Machine-learning estimates for real and hypothetical materials

Within ML-r2SCAN+rVV10 with HSE06 band edges, the Mg₂SiO₄ (100)–Pb (001) interface is found to have an Ec − EF at the interface of 3.59 eV.
Fd-3m TiW(111) [bcc (111)] on Fd-3m C(110) was studied in ML-r2SCAN+rVV10 (remark: this method failed a lab check), where its work of interfacial separation equals 5.39 J/m2.
Within ML-r2SCAN+rVV10, NaY₃Pa₃GaO₁₄ (P2₁) is found to have a shear elastic modulus of 67 GPa.
the amorphous ZrO₂/LaSi interface was studied in ML-r2SCAN (remark: a learned potential made the glass), where its work per unit area to separate the interface without relaxation equals 3.13 J/m2.
Within ML-r2SCAN+rVV10 with HSE06 band edges, Rb₂CaH₄ (001) (I4/mmm) grown on MgTiO₃ (0001) (R3̄) is found to have a valence band offset Ev(Rb₂CaH₄) − Ev(MgTiO₃) of 1.49 eV.
Within ML-r2SCAN, the amorphous SiO₂/LaSi interface (remark: a learned potential made the glass) is found to have a work per unit area to separate the interface without relaxation of 2.03 J/m2.
amorphous Al71Pb13Sn11Zn5 oxide was studied in ML-r2SCAN+rVV10 (remark: a learned potential made the glass), where its tensile modulus equals 116 GPa.
Within ML-HSE06, the (010) surface of BiGdO3 (Pnma) (from the bulk band edges) is found to have an IP of 5.03 eV.
Within ML-r2SCAN with HSE06 band edges, vanadium-site molybdenum in zircon-type YVO₄ (remark: further charges may be stable) is found to have a (+1/0) CTL above the VBM of 3.74 eV.
LiCu3Si2O6 (C2/m) was studied in ML-r2SCAN, where its shear elastic modulus equals 85 GPa.
ZrCuAl₄ (P4/mmm) was studied in ML-r2SCAN, where its intrinsic resistivity at 300 K equals 13.5 μΩ cm.
RhSn₁₁Ge₃SbO₃₂ (C2/m) was studied in ML-HSE06, where its high-frequency dielectric constant equals 4.07.
Ni₈RhS₈ (Fm3̄m) was studied in ML-HSE06, where its predicted band gap equals 0.00 eV.
Within ML-HSE06 + SOC, the In₀.₄₃₇₅Ga₀.₅₆₂₅P/In₀.₀₆₂₅Al₀.₆₈₇₅Ga₀.₂₅P heterojunction grown on In₀.₂₅Al₀.₇₅As₀.₂₅P₀.₇₅(001) (remark: this method failed a lab check) is found to have a valence band offset Ev(In₀.₄₃₇₅Ga₀.₅₆₂₅P) − Ev(In₀.₀₆₂₅Al₀.₆₈₇₅Ga₀.₂₅P) of 0.27 eV.
Within an ML model of the study of a defect (r2SCAN+rVV10, against HSE06's band edges, with one trapped carrier's self-interaction removed), Zn on Al's site in Al3SbTe2Se (Pc) (remark: further charges may be stable) is found to have a defect formation energy at mid-gap under the most favorable growth conditions of 0.40 eV.
TiWN₃ (P2₁2₁2₁) was studied in ML-r2SCAN+D4, where its bulk modulus B equals 277 GPa.
the rutile-structured SiO₂ (110)–Co (0001) interface was studied in ML-r2SCAN+rVV10 with HSE06 band edges, where its Ec − EF at the interface equals 3.74 eV.
Copper-site germanium in Cu₂InAlS₄ (I4̄) was studied in ML-r2SCAN with HSE06 band edges (remark: further charges may be stable), where its (+1/0) CTL above the VBM equals 1.71 eV.
Within ML-r2SCAN, Mg₂FeAsPtSO₁₀ (P1) is found to have a high-frequency dielectric constant ε∞ (r2SCAN) of 4.37.
S migration by the interstitial mechanism in MnV4S8 (P63/mmc) (path: the easiest) was studied in ML-HSE06 on a learned potential's paths, where its Em equals 0.61 eV.
Ac4CuAg3O12 (P4/mnc) was studied in ML-r2SCAN+U, where its predicted band gap equals 0.04 eV.
the La₀.₅Y₀.₅Al₀.₅In₀.₅O₃/PbHf₀.₅Sn₀.₅O₃ heterojunction grown on SrTiO₃(001) was studied in an ML model of a dielectric-dependent hybrid + SOC (remark: this method failed a lab check), where its conduction band offset Ec(PbHf₀.₅Sn₀.₅O₃) − Ec(La₀.₅Y₀.₅Al₀.₅In₀.₅O₃) equals -2.34 eV.
the amorphous ZrO₂/largely disordered HfRu interface, interfacial oxygen 2 nm⁻² was studied in ML-r2SCAN (remark: a learned potential made the glass; this method failed a lab check), where its effective metal work function equals 3.69 eV.
the Mg₂SiO₄ (100)–Cu (001) interface was studied in ML-r2SCAN+rVV10 with HSE06 band edges, where its Ec − EF at the interface equals 3.30 eV.
Ge2TeSeSO (I4mm) (at 300 K) was studied in ML-r2SCAN+rVV10, where its lattice thermal conductivity without isotope scattering equals 2.05 W m-1 K-1.
Within ML-HSE06, RaYHgF₇ (C2) is found to have a predicted band gap of 5.09 eV.
SrAgPoF (R3̄m) was studied in ML-HSE06, where its high-frequency dielectric constant equals 6.38.
amorphous N₀.₃₇B₀.₃₃H₀.₃ (2.630 g/cm3) was studied in ML-r2SCAN+rVV10 (remark: a learned potential made the glass), where its formation energy per atom (E_form) equals -0.58 eV atom⁻¹.
Within ML-r2SCAN, quasi-harmonic to first order, Rb₈Sr₆In₆SnTe₇O₄₂ (R3̄) is found to have an αV/3 at room temperature (r2SCAN) of 9.0 ppm/K.
Within ML-RPBE, the (01-12) surface of GaNiB8Se8 (R3m) is found to have a ΔE_CO* (RPBE) of -0.94 eV.
Within ML-r2SCAN+rVV10 with HSE06 band edges, CaB₂O₄ (001) (Pbcn) grown on GaSb (110) (F4̄3m) is found to have a valence band offset Ev(CaB₂O₄) − Ev(GaSb) of -3.67 eV.
Aluminum-site zirconium in Al₄SiC₄ (P6₃mc) was studied in ML-r2SCAN with HSE06 band edges (remark: further charges may be stable), where its (+1/0) CTL above the VBM equals 1.93 eV.